| Formula | Symmetry | System | Method | Remark | Result |
|---|---|---|---|---|---|
| interface between Tl (0001) and LaInO3 (100) (orthorhombic perovskite structure) | - | - | ML-r²SCAN+rVV10 with HSE06 band edges | - | n-type Schottky barrier 1.33 eV |
| Tl3Ge3Bi7S18 | R3m | - | ML-r²SCAN+rVV10 | - | isotope-pure κph at room temperature, averaged over directions (BTE, r2SCAN) 0.48 W/(m·K) |
| interface of Ge0.46875Si0.53125 with MgS, coherently strained to (110)-oriented Ge | - | - | ML-HSE06 with spin–orbit coupling | this method failed a lab check | conduction band step from Si0.53125Ge0.46875 to MgS 0.57 eV |
| In2SeS | R3m | - | ML-r²SCAN+rVV10 | - | estimated band gap 0.97 eV |
| Mg4GeS6 | Cc | - | ML-DFT (r2SCAN) | - | hole mass 1.73 m0 |
| CoAl intermetallic | P6/mmm | neutral aluminum vacancy, aluminum chemical potential at its upper limit | ML-DFT (r2SCAN) | - | defect formation enthalpy ΔHf 2.92 eV |
| rhombohedral Ge4As2Te7 (0001)/monoclinic ScNbO4 (010) heterointerface | - | - | ML-r²SCAN+rVV10 with HSE06 band edges | - | valence band step from ScNbO4 to Ge4As2Te7 3.34 eV |
| Sr2YWO6 (strontium yttrium tungsten oxide) | P21/c | - | ML-PBEsol+U | - | ε_inf 4.79 |
| Ag(111) on CaTiO3(001) (orthorhombic perovskite structure) | - | - | ML-r²SCAN+rVV10 with HSE06 band edges | - | n-type Schottky barrier 0.37 eV |
| a-Al2O3/Al3P interface, interfacial oxygen 2 nm⁻² | - | - | ML-DFT (r2SCAN) | a learned potential made the glass | rigid work of separation 2.23 J/m^2 |
| amorphous Sn36In14S50 (at.%) | - | - | ML-DFT (r2SCAN) | a learned potential made the glass | total dielectric constant (electronic + ionic) 27.9 |
| a-ZrO2/Y3Os interface | - | - | ML-DFT (r2SCAN) | a learned potential made the glass | rigid work of separation 3.98 J/m^2 |